Compound; Symmetry; Functional; Surface formation energy [J m-2]
AgMg2InS4 (31-1); Cm, #8; ML-r²SCAN; 0.53